Machine-learning estimates, not calculations

LaTe(100) (Fm-3m) on RuAs2(101) (Pnnm) was studied in estimated r2SCAN+rVV10 (remark: this method failed a lab check: work of separation), where its work of separation equals 2.09 J/m². the interface between Zn(0001) and PtSi(111) was studied in estimated r2SCAN+rVV10 (remark: this method has passed no lab check, and failed one on pairs that react), where its work of separation equals 1.78 J/m². AuSn(10-11) (P63/mmc) on Ca3PN(100) (Pm-3m) was studied in estimated r2SCAN+rVV10 (remark: this method failed a lab check: work of separation), where its work of separation equals 1.48 J/m². Cr(110) (Im-3m) on ZrB12(110) (Fm-3m) was studied in estimated r2SCAN+rVV10, where its work of separation equals 5.25 J/m². Pnma Ir2Si(001) on Pnma NiSi(011) was studied in estimated r2SCAN+rVV10, where its work of separation equals 3.46 J/m². Cu2CdSnS4(001) (I-42m) on CuBr(100) (F-43m) was studied in estimated r2SCAN+rVV10, where its work of separation equals 0.84 J/m². Within estimated r2SCAN+rVV10, Pd16S7(110) (I-43m) on RbTbS2(10-14) (R-3m) (remark: this method failed a lab check: work of separation) is found to have a work of separation of 1.21 J/m². Within estimated r2SCAN+rVV10, Ti2GaC(0001) (P63/mmc) on HfZrO4(001) (P-1) [baddeleyite (001)] (remark: this method failed a lab check: work of separation) is found to have a work of separation of 3.19 J/m². Pm-3m NdCd(100) on P4/mmm CuAu(001) was studied in estimated r2SCAN+rVV10, where its work of separation equals 3.08 J/m². Cr2AlC(0001) (P63/mmc) on AlF3(10-14) (R-3c) was studied in estimated r2SCAN+rVV10 (remark: this method failed a lab check: work of separation), where its work of separation equals 0.96 J/m². Within estimated r2SCAN+rVV10, NiSi(001) (Pnma) on PtAl(110) (P213) is found to have a work of separation of 3.32 J/m². Ta(100) (Im-3m) on MgTi2O5(110) (Cmcm) was studied in estimated r2SCAN+rVV10 (remark: this method failed a lab check: work of separation), where its work of separation equals 2.31 J/m².